ML estimates for materials that may not exist (not first-principles results)

We ran ML-r2SCAN+rVV10 on amorphous Te57Ta43 oxide (remark: a learned potential made the glass) and found that its density (d) is 6.37 g/cm3. We ran ML-r2SCAN+rVV10 on non-crystalline ZnO–SiO2–WO3–GeO2 (42 mol% ZnO, 20 mol% SiO2, 21 mol% WO3, 17 mol% GeO2) (remark: a learned potential made the glass) and found that its density (d) is 4.88 g/cm3. When a-Fe55Sr25Ta13W7 (at.%) is calculated with ML-DFT-r2SCAN (remark: a learned potential made the glass), the density (d) is 6.98 g/cm3. When non-crystalline WO3–Y2O3 (84.4 mol% WO3, 15.6 mol% Y2O3) is calculated with ML-r2SCAN+rVV10 (remark: a learned potential made the glass), the density (d) is 5.62 g/cm3. We ran ML-DFT-r2SCAN on a-Ti52Cu27Hf21 (at.%) (remark: a learned potential made the glass) and found that its density (d) is 7.92 g/cm3. We ran ML-r2SCAN+rVV10 on amorphous S41Bi27In19Zn13 oxide (remark: a learned potential made the glass) and found that its density (d) is 5.54 g/cm3. When non-crystalline SrO–TeO2 (82 mol% SrO, 18 mol% TeO2) is calculated with ML-r2SCAN+rVV10 (remark: a learned potential made the glass), the density (d) is 4.77 g/cm3. When amorphous Zr44Y36La20 oxide is calculated with ML-r2SCAN+rVV10 (remark: a learned potential made the glass), the density (d) is 5.54 g/cm3.